MgO–SiO2–Al2O3–Ta2O5 glass (52.9 mol% MgO, 32.2 mol% SiO2, 8 mol% Al2O3, 6.9 mol% Ta2O5); ML-DFT-HSE06 (remark: a learned potential made the glass); predicted gap with tail states: 5.30 eV
AlSi2Sn6Ge3 [R3]; ML-PBEsol+SOC; resistivity at 300 K: 38.3 μΩ cm
Rb3Co(CN)6 [I4]; ML-DFT-r2SCAN; electronic permittivity: 2.38
Ba dissolved in Al at 700 K; ML-DFT-r2SCAN; free energy of segregation to grain boundaries: -2.22 eV
Ba5Al5P [P-6m2, no. 187]; ML-DFT-r2SCAN; plasma frequency: 1.30 eV
amorphous Ge7S54Te39; ML-r2SCAN+rVV10 (remark: a learned potential made the glass); Young's modulus: 16.0 GPa
Fe5B2Bi (112) surface [I4/mcm, no. 140]; ML-DFT-r2SCAN; adsorption energy of O by r2SCAN: -0.70 eV
ZnCoO2 [I-42d, no. 122]; ML-DFT-HSE06; predicted band gap: 2.13 eV